ML-DD-r2SCANH with spin-orbit coupling predicts that O₃₂SiTi₁₂W₂ [#5] has a predicted energy band gap of 3.8 eV.
ML-HSE06 predicts that Ag₂Cl₄NaRb [#23] has a predicted energy band gap of 2.8 eV.
an ML model of a learned potential predicts that amorphous S₄₀Ga₂₆Si₂₀Ge₁₄ has a density ρ of 3.3 g/cm3.
ML-r2SCAN+rVV10 predicts that Sb(0001) on NiSi₂(110) (remark: this method failed a lab check) has a work of separation of 0.7 J/m².
ML-r2SCAN predicts that amorphous Si41Sc31Y28 oxide (remark: a learned potential made the glass) has a formation energy of -3.4 eV/atom.
ML-HSE06 + SOC gives Zn0.625Cd0.375S/AlP on GaP(001) (remark: this method failed a lab check) a conduction band discontinuity ΔE_c (positive if higher in AlP) of 0.0 eV.
ML-r2SCAN predicts that Ba₂O₈Sn₃ [#186] (remark: without LO-TO splitting) has a maximum zone-center phonon frequency (no LO-TO splitting) of 638 cm^-1.
ML-r2SCAN gives the (010) surface of Fe3Mo2Si4 [Cmcm] an electron work function of 4.6 eV.